Estimated by a model fitted to DFT

| Formula | Method | Work of separation [J/m²] |
|---|---|---|
| LaSn3(111) on a MoP(10-11) substrate | surrogate r2SCAN+rVV10 | 2.4 |